{"formula": "P63/mmc NiSb(10-11) on I4/mmm Bi2O2Se(103)", "xc": "ML-r²SCAN+rVV10", "shortest interatomic distance across the interface [Å]": 1.85}
{"formula": "R-3m Bi(01-12) on R-3m SrCN2(01-12)", "xc": "ML-r²SCAN+rVV10", "shortest interatomic distance across the interface [Å]": 3.08}
{"formula": "tetragonal MnGa(101)/rhombohedral Ga2O3(01-12) stack", "xc": "ML-r²SCAN+rVV10", "shortest interatomic distance across the interface [Å]": 1.96}
{"formula": "hexagonal V2AlC(0001)/tetragonal LaCuOSe(102) stack", "xc": "ML-r²SCAN+rVV10", "shortest interatomic distance across the interface [Å]": 2.00}
{"formula": "orthorhombic SrSn(010)/cubic Ge(100) stack", "xc": "ML-r²SCAN+rVV10", "shortest interatomic distance across the interface [Å]": 2.88}
{"formula": "rhombohedral PdCoO2(01-15)/hexagonal Ru2B3(10-12) stack", "xc": "ML-r²SCAN+rVV10", "shortest interatomic distance across the interface [Å]": 1.44}
{"formula": "body-centered cubic Na(110)/hexagonal AuSn(10-11) stack", "xc": "ML-r²SCAN+rVV10", "shortest interatomic distance across the interface [Å]": 2.89}
{"formula": "Pm-3m ZrRu(100) on C2/m In2Ge2O7(010)", "xc": "ML-r²SCAN+rVV10", "shortest interatomic distance across the interface [Å]": 2.10}
{"formula": "rhombohedral NaHF2(01-12)/hexagonal BN(0001) stack, coincidence cell 2", "xc": "ML-r²SCAN+rVV10", "shortest interatomic distance across the interface [Å]": 2.86}
{"formula": "face-centered cubic Pt(100)/anti-ThCr2Si2-type Gd2BiO2(001) stack", "xc": "ML-r²SCAN+rVV10", "shortest interatomic distance across the interface [Å]": 2.80}
{"formula": "CaCu5-type YCo5(10-10)/tetragonal BaTiO3(100) stack", "xc": "ML-r²SCAN+rVV10", "shortest interatomic distance across the interface [Å]": 2.00}
{"formula": "orthorhombic Ge2ON2(110)/zircon-type TbPO4(110) stack", "xc": "ML-r²SCAN+rVV10", "shortest interatomic distance across the interface [Å]": 1.88}
{"formula": "Cmc21 Sr2Nb2O7(010) on Pnma Mg2SiO4(010)", "xc": "ML-r²SCAN+rVV10", "shortest interatomic distance across the interface [Å]": 2.03}
{"formula": "orthorhombic Ni3B(001)/cubic ZrOS(110) stack", "xc": "ML-r²SCAN+rVV10", "shortest interatomic distance across the interface [Å]": 1.87}
{"formula": "orthorhombic InSbS3(001)/orthorhombic InGaN2(010) [wurtzite (10-10)] stack", "xc": "ML-r²SCAN+rVV10", "shortest interatomic distance across the interface [Å]": 2.04}
{"formula": "NaCl-type TbAs(100)/cubic SrZrO3(100) stack", "xc": "ML-r²SCAN+rVV10", "shortest interatomic distance across the interface [Å]": 2.39}